Neural-network predictions for known or invented materials:

[ML-r2SCAN] bcc Co, dilute solid solution of zirconium: ΔH_sol (elemental solute reference) = 0.23 eV
[ML-r2SCAN] body-centered cubic W, dilute solid solution of molybdenum: ΔH_sol (elemental solute reference) = -0.11 eV
[ML-r2SCAN] Nb in P6_3/mmc, dilute solid solution of manganese: ΔH_sol (elemental solute reference) = 0.15 eV
[ML-r2SCAN+rVV10] Bi in R-3m, dilute solid solution of manganese: ΔH_sol (elemental solute reference) = 1.04 eV